Surrogate-model predictions

1. P4/mmm MnAl(001) on F-43m BN(110): estimated r2SCAN+rVV10 (remark: this method failed a lab check: work of separation) interface separation energy 2.19 J m-2
2. B2 YbIn(110)/half-Heusler DyNiSb(100) interface: estimated r2SCAN+rVV10 (remark: this method failed a lab check: work of separation) interface separation energy 1.93 J m-2
3. P-Ti3AlC(100)/kesterite-type Cu2ZnGeTe4(001) interface: estimated r2SCAN+rVV10 (remark: this method failed a lab check: work of separation) interface separation energy 2.4 J m-2
4. orthorhombic ScGe(010)/trigonal Ta2C(10-10) interface: estimated r2SCAN+rVV10 interface separation energy 3.31 J m-2
5. Sn(100) bonded to MgSiN2(100): estimated r2SCAN+rVV10 (remark: this method failed its lab check) work of interfacial separation per unit area 1.23 J m-2
6. R-3c Ni3C(10-14) on Pmmn Cu3Al(100): estimated r2SCAN+rVV10 interface separation energy 3.63 J m-2
7. CsCl-type TiRe(100)/tetragonal Mo2N(001) interface: estimated r2SCAN+rVV10 interface separation energy 6.56 J m-2
8. cubic CoSi(100)/body-centered cubic Li(100) interface: estimated r2SCAN+rVV10 interface separation energy 2.11 J m-2
9. I4/mmm NbPd3(001) on Pnma TiB(001): estimated r2SCAN+rVV10 interface separation energy 4.62 J m-2
10. cubic ScSb(100)/monoclinic ZrSe3(001) interface: estimated r2SCAN+rVV10 (remark: this method failed a lab check: work of separation) interface separation energy 0.32 J m-2
11. C11b TaNi2(001)/cubic GaAs(100) interface: estimated r2SCAN+rVV10 (remark: this method failed a lab check: work of separation) interface separation energy 2.96 J m-2
12. trigonal SiTe2(01-11)/rhombohedral BaGeF6(01-12) interface: estimated r2SCAN+rVV10 (remark: this method failed a lab check: work of separation) interface separation energy 0.18 J m-2